Estimated by a model fitted to DFT

estimated r2SCAN+rVV10 gives the Fm-3m Pd(111)/Fm-3m Al(110) interface an interfacial work of separation of 4.24 J/m².

estimated r2SCAN+rVV10 gives an Al(111)/YF$_{3}$(111) stack (remark: this method failed a lab check: a work of adhesion's change between two substrates) an interfacial work of separation of 0.55 J/m².

estimated r2SCAN+rVV10 predicts that Ibam Ti6Ge5(011) on P-62m Pd2Si(10-10) has an interfacial work of separation of 3.46 J/m².

estimated r2SCAN+rVV10 predicts that an Ir(111)/NaTaO$_{3}$(010) stack (remark: this method failed a lab check: a work of adhesion's change between two substrates) has an interfacial work of separation of 0.81 J/m².

estimated r2SCAN+rVV10 gives a Co(0001)/MgB-ended MgB$_{2}$(10−14) stack (remark: this method has passed no lab check, and failed one on pairs that react) an interfacial work of separation of 3.16 J/m².

estimated r2SCAN+rVV10 gives the Im-3m W(110)/Pm-3m Na$_{3}$OCl(110) interface (remark: this method failed a lab check: work of separation) an interfacial work of separation of 0.47 J/m².

estimated r2SCAN+rVV10 gives the I4/mcm Mo$_{5}$Ge$_{3}$(100)/Pnma NiSi(001) interface an interfacial work of separation of 2.95 J/m².

estimated r2SCAN+rVV10 gives the R-3m SrNiF$_{6}$(11-20)/P6$_{3}$/mmc InGaO$_{3}$(10-10) interface an interfacial work of separation of 0.57 J/m².

estimated r2SCAN+rVV10 gives the P2$_{1}$/c Ba$_{2}$TiO$_{4}$(001)/C2/m Sc$_{2}$Si$_{2}$O$_{7}$(010) interface an interfacial work of separation of 1.37 J/m².

estimated r2SCAN+rVV10 gives Pm-3m HfRu(100) on Pm-3m PrHg(110) an interfacial work of separation of 3.35 J/m².

estimated r2SCAN+rVV10 predicts that the Cmcm NbB(001)/I4/m Ta$_{4}$N$_{5}$(100) interface has an interfacial work of separation of 3.22 J/m².

estimated r2SCAN+rVV10 predicts that P42/mnm CrO2(100) on Fm-3m YP(100) has an interfacial work of separation of 1.48 J/m².